Neither calculated nor measured, every value below is a machine-learned model's estimate of what the named method would find. Some random noise has been added.

The ML-r2SCAN prediction for the relaxed work of adhesion of an interface holding 0.45 ML of Mg between Cu(111) and WO3(010) (monoclinic tungsten trioxide structure) (remark: not checked against measurements) is 1.5 J/m2.
The ML-r2SCAN+rVV10 value of the relaxed film-substrate work of separation for the Rh(111)/SrHfO3(001) (orthorhombic perovskite structure) interface with B at a coverage of 0.20 ML (remark: this method failed a lab check: a work of adhesion's change between two substrates) is 2.13 J/m².
The value we adopt for the ML-r2SCAN+rVV10 work of separation (relaxed, with the impurity staying on whichever surface gives the lower energy) of Nb(110) on rock salt-type LiF(110) with 7.5e14 O atoms per square centimetre between them (remark: this method failed a lab check: a work of adhesion's change between two substrates) is about 0.51 J/m².
Property: relaxed work of separation (cost per unit area of detaching the film, with the impurity on the more favourable face); system: the Na(110)-on-Sn-ended 211 MAX-type Zr2SnC(0001) interface carrying 1.38 ML of F (remark: not checked against measurements); ML-r2SCAN value: 1.7 J/m².
Density functional theory with ML-r2SCAN+rVV10 puts the work of separation after relaxation for a layer of Rh(001) on a substrate of PdCoO2(01-12) (delafossite structure) with an amount of Si equivalent to 0.58 ML sandwiched between them (remark: this method has passed no lab check, and failed one on pairs that react) at 2.69 J/m².
At the ML-r2SCAN level, the relaxed work of separation (cost per unit area of detaching the film, with the impurity on the more favourable face) for the Cu(111)/Ga2O3(100) (β-gallia structure) boundary decorated with P impurities at 1.9e14 cm⁻² (remark: not checked against measurements) is 0.05 J/m².
The work of separation (relaxed separated slabs minus the joined interface, per unit area, with the impurity on its preferred side) obtained with ML-r2SCAN for the Au(001)/CrB-type VB(111) stack with 3.8e14 Si atoms per square centimetre between the layers (remark: not checked against measurements) is 2.0 J/m2.
Question: For Nb(110)/rock salt-type TiN(110) with B at 0.55 monolayer coverage between film and substrate (remark: not checked against measurements), what is the work of separation (relaxed, with the impurity staying on whichever surface gives the lower energy) in ML-r2SCAN? Answer: 4.0 J/m2.
Note on Bi(0001)/ζ-Fe2N-type Mo2C(111) with 5.4 C atoms per square nanometre between film and substrate (remark: not checked against measurements): relaxed work of adhesion with ML-r2SCAN is 0.8 J/m2.
